Estimates, from a fitted model

For each compound: ML-estimated static dielectric constant; ML-estimated fusion temperature [K]
Y0.3In0.7N = 16.2, 1800
CaGe$_2$(AlO$_4$)$_2$ = 7.7, 1800
Rb$_2$MnPdCl$_{10}$ = 6.0, 520
In$_{0.15}$Al$_{0.85}$N = 9.9, 2300
CaPrAlS$_4$ = 13.8, 1600
CoTa$_{1.34}$Nb$_{0.66}$O$_6$ = 28.4, 1900
Ca$_7$Zr$_5$O$_{17}$ = 27.8, 2500
Sc0.6Al0.4P = 20.0, 1800